Q: What does ML-r2SCAN give for C22H14Cl2O in Pc (absolute temperature 300 K)?
A: The κ_L (isotopically pure) is 1.4 W/mK.

Q: What does ML-r2SCAN+rVV10 give for CaYCuO3 (calcium yttrium copper oxide) in Pbcm?
A: The shear modulus is 40 GPa.

Task: estimate the ML-r2SCAN+rVV10 result for bilayer CoNiSe4 (remark: this method failed a lab check).
Answer: work of separation W_sep 0.69 J/m^2

Q: What does ML-r2SCAN give for the Y-Pt-Ga compound YPt3Ga2 in P6/mmm?
A: The plasma energy ħω_p is 5.6 eV.

Q: What does ML-HSE06 give for Sn on Bi's site in BiAsO4 in P21/c (remark: further charges may be stable)?
A: The ε(−/0) − E_v is 2.5 eV.

Q: What does ML-r2SCAN give for the (010) face of Ra2YNbO6 (radium yttrium niobium oxide) in P-1 (from the bulk band edges)?
A: The valence band maximum below the vacuum level is 5.2 eV.

Task: estimate the ML-r2SCAN+rVV10 result for neutral V_Ba in Ba2PtH4 (barium platinum hydride) in P21/c (Ba-rich regime).
Answer: E_form 3.4 eV

Q: What does ML-r2SCAN give for CoRhP (cobalt rhodium phosphide) in F-43m?
A: The estimated energy gap is 0.0 eV.